Predictions of a model fitted to DFT.

According to ML-DFT (r2SCAN), Ba6TiO8 (Fm-3m) has a static dielectric constant of 37.3.

According to ML-PBEsol+U, TiMo(PO4)3 (P21/c) has a static dielectric constant of 12.8.

At the ML-DFT (r2SCAN) level, SrCdF4 (I41/amd) shows a static dielectric constant of 8.0.

At the ML-PBEsol+U level, Zn2InPS2 (P21) shows a static dielectric constant of 10.2.

According to ML-r2SCAN+U, K2RbCu3P3O12 (Cc) has a static dielectric constant of 7.3.

At the ML-r2SCAN+U and HSE06 level, InMoAsF6 (P312) shows a static dielectric constant of 14.4.

According to ML-r2SCAN+U, with HSE06's ε∞, VWO5 (C2/m) has a static dielectric constant of 22.5.

At the ML-r2SCAN+rVV10 level, Li4Ca4Ge5Se10S2 (R-3m) shows a static dielectric constant of 50.9.

According to ML-hybrid DFT (HSE06), Ag3Sr3La5O12 (Pm) has a static dielectric constant of 17.9.

At the ML-r2SCANh level, Sr2HfZn4Pb2O12 (Imma) shows a static dielectric constant of 18.9.

According to ML-DFT (r2SCAN), K2NaNbO4 (I-4) has a static dielectric constant of 6.53.

According to ML-DFT (r2SCAN), Cu3SrMg2Si4O14 (Cm) has a static dielectric constant of 7.8.

At the ML-r2SCAN+U, with HSE06's ε∞ level, Rb2LiMnF6 (I4/mmm) shows a static dielectric constant of 7.3.

At the ML-DFT (r2SCAN) level, MnSeO3 (R3m) shows a static dielectric constant of 9.0.

At the ML-r2SCAN and r2SCAN+rVV10 level, InPSeS3 (P1) shows a static dielectric constant of 8.8.

According to ML-PBE0, ScAsO3 (Pnma) has a static dielectric constant of 17.6.